Estimated by a model fitted to DFT

Task: estimate the estimated r2SCAN+rVV10 result for I4/mmm Mn2Au(103) on I4/mmm Ca4Sb2O(001) (remark: this method failed a lab check: work of separation).
Answer: work of separation 1.03 J/m²

Task: estimate the estimated r2SCAN+rVV10 result for bismuth indate (110) (Pna21) covered by argon (100) (Fm-3m).
Answer: work of separation 0.21 J/m²

Task: estimate the estimated r2SCAN+rVV10 result for I4/mmm Pt2Si(112) on P4/mmm SrNb4O6(001).
Answer: work of separation 1.88 J/m²

Q: What does estimated r2SCAN+rVV10 give for zinc (0001) in contact with zinc tungstate (010) (remark: this method failed a lab check: a work of adhesion's change between two substrates)?
A: The work of separation is 0.42 J/m².

Task: estimate the estimated r2SCAN+rVV10 result for PrHg (110) (Pm-3m) covered by TmIn3 (100) (Pm-3m).
Answer: work of separation 1.8 J/m²

Task: estimate the estimated r2SCAN+rVV10 result for titanium (10-10) (P63/mmc) covered by tantalum nitride (100) (Fm-3m).
Answer: work of separation 3.89 J/m²

Q: What does estimated r2SCAN+rVV10 give for Pd3Te2 (010) (Cmcm) covered by iron (100) (Im-3m)?
A: The work of separation is 3.23 J/m².

Q: What does estimated r2SCAN+rVV10 give for Fdd2 Y3Ge5(001) on Pnma LaLuO3(100) (remark: this method failed a lab check: work of separation)?
A: The work of separation is 1.09 J/m².

Q: What does estimated r2SCAN+rVV10 give for P-421m BaS3(100) on F-43m CdS(111)A?
A: The work of separation is 0.84 J/m².

Q: What does estimated r2SCAN+rVV10 give for ScRh3 (100) (Pm-3m) covered by chrome carbide (001) (Pnma)?
A: The work of separation is 5.64 J/m².

Task: estimate the estimated r2SCAN+rVV10 result for titanium (0001) in contact with lithium niobate (11−20) (remark: this method failed a lab check: a work of adhesion's change between two substrates).
Answer: work of separation 3.55 J/m²

Q: What does estimated r2SCAN+rVV10 give for Ca3Ti2O7 (100) (Cmc21) covered by Pt3Si (10-1) (C2/m) (remark: this method failed a lab check: work of separation)?
A: The work of separation is 1.66 J/m².

Q: What does estimated r2SCAN+rVV10 give for titanium dioxide (112) (I41/amd) covered by silver iodide (110) (F-43m)?
A: The work of separation is 0.27 J/m².

Q: What does estimated r2SCAN+rVV10 give for Ba3As2O8 (0001) (R-3m) covered by cobalt disilicide (111) (Fm-3m) (remark: this method failed a lab check: work of separation)?
A: The work of separation is 0.51 J/m².

Task: estimate the estimated r2SCAN+rVV10 result for Cmce Ga(001) on P63/mmc Pm(0001).
Answer: work of separation 2.53 J/m²

Q: What does estimated r2SCAN+rVV10 give for R-3m PdCoO2(0001) on R-3m NiCl2(0001) (remark: this method failed a lab check: work of separation)?
A: The work of separation is 1.03 J/m².